Q: What does ML-r2SCAN+rVV10 give for IIn$_3$Te$_4$ (C2)?
A: The electron band mass is 0.28 m₀.

Task: estimate the ML-DFT-r2SCAN result for O$_4$PbSb$_2$ (P2$_1$/c).
Answer: electron band mass 0.80 m₀

Task: estimate the ML-r2SCAN+rVV10 result for C12H6Cl4 (C2/c).
Answer: electron band mass 3.4 m₀

Q: What does ML-r2SCAN+rVV10 give for C$_{12}$H$_{20}$N$_{12}$Na$_2$CaO$_{18}$ (P-1)?
A: The electron band mass is 13.6 m₀.

Task: estimate the ML-r2SCAN+rVV10 result for CsBaBi (P4/mmm).
Answer: electron band mass 0.218 m₀

Task: estimate the ML-r2SCAN+rVV10 result for C$_{14}$H$_{14}$FNO$_2$ (P-1).
Answer: electron band mass 7.1 m₀

Q: What does ML-r2SCAN+rVV10 give for Cl$_6$GeK$_2$Pb (P2$_1$)?
A: The electron band mass is 0.70 m₀.

Q: What does ML-r2SCAN+rVV10 give for Br$_4$Cs$_2$InLi (P2/m)?
A: The electron band mass is 0.64 m₀.

Q: What does ML-r2SCAN+rVV10 give for F$_3$H$_{12}$INa$_{10}$O$_6$Se (P2$_1$/m)?
A: The electron band mass is 0.46 m₀.

Task: estimate the ML-r2SCAN+rVV10 result for F$_4$H$_4$NSc (Pnma).
Answer: electron band mass 7.7 m₀

Task: estimate the ML-r2SCAN+rVV10 result for AuLaO$_{24}$Pt$_3$S$_2$Ti$_9$ (P-1).
Answer: electron band mass 3.4 m₀

Q: What does ML-DFT-r2SCAN give for B$_{12}$ClH$_{12}$K$_3$ (R-3m)?
A: The electron band mass is 0.47 m₀.

Q: What does ML-r2SCAN+rVV10 give for CaCsInS$_3$ (Cmcm)?
A: The electron band mass is 0.35 m₀.

Q: What does ML-r2SCAN+rVV10 give for BaCdGeS$_2$Se$_2$ (P-4)?
A: The electron band mass is 0.44 m₀.

Q: What does ML-DFT-r2SCAN give for In$_4$N$_{20}$Si$_{11}$Zn$_2$ (P-1)?
A: The electron band mass is 0.41 m₀.

Task: estimate the ML-r2SCAN+U+rVV10 result for K2MnCrCl6 (I4/m).
Answer: electron band mass 2.35 m₀

Task: estimate the ML-DFT-r2SCAN result for La2AgAlTe5 (Cmc21).
Answer: electron band mass 0.69 m₀

Task: estimate the ML-r2SCAN+rVV10 result for Y6Si6Sn6P11N11 (P321).
Answer: electron band mass 0.51 m₀

Task: estimate the ML-DFT-r2SCAN result for As$_4$S$_4$Sr$_5$ (P1).
Answer: electron band mass 0.44 m₀

Task: estimate the ML-DFT-r2SCAN result for BiCsF$_6$Tl (P-31c).
Answer: electron band mass 3.8 m₀

Task: estimate the ML-r2SCAN+rVV10 result for AsCs$_2$S$_5$ (P-1).
Answer: electron band mass 1.57 m₀

Q: What does ML-DFT-r2SCAN give for IrF$_4$ (iridium tetrafluoride) (Fdd2)?
A: The electron band mass is 13.6 m₀.

Q: What does ML-DFT-r2SCAN give for CdNi$_2$O$_3$ (P-3m1)?
A: The electron band mass is 0.29 m₀.

Q: What does ML-r2SCAN+rVV10 give for BaNNaNbO$_5$Ta (P4mm)?
A: The electron band mass is 0.44 m₀.

Q: What does ML-DFT-r2SCAN give for Ag$_3$SbS$_3$ (silver thioantimonite) (R3c)?
A: The electron band mass is 0.51 m₀.

Task: estimate the ML-DFT-r2SCAN result for Bi$_2$O$_6$TeZn (P4mm).
Answer: electron band mass 0.49 m₀

Task: estimate the ML-DFT-r2SCAN result for Mg$_2$O$_{14}$Ti$_3$Zr$_3$ (Cm).
Answer: electron band mass 3.9 m₀

Task: estimate the ML-r2SCAN+U result for Cd2MnPuO6 (R-3).
Answer: electron band mass 1.98 m₀

Task: estimate the ML-DFT-r2SCAN result for AuMnO$_4$Zn (Cm).
Answer: electron band mass 1.19 m₀

Q: What does ML-DFT-r2SCAN give for As$_2$Ba$_3$Nb$_6$Ni$_3$O$_{26}$ (P2$_1$/c)?
A: The electron band mass is 3.4 m₀.

Q: What does ML-DFT-r2SCAN give for CsF$_6$GaTl$_2$ (R-3m)?
A: The electron band mass is 0.68 m₀.

Task: estimate the ML-DFT-r2SCAN result for GeS$_5$V$_2$ (P2$_1$/m).
Answer: electron band mass 3.7 m₀